Values estimated by a neural network for real and hypothetical materials (not first-principles results)

ML-DFT (r2SCAN) run on Zr3GeSi5 in Cmcm, (130)-oriented surface finished: work function = 4.21 eV
ML-r2SCAN with hybrid band edges run on a-Ho0.6Ta0.4O1.16N0.5 on top of Si (remark: a learned potential made the glass; this method failed a lab check; 4f levels left out) finished: electron barrier = 0.96 eV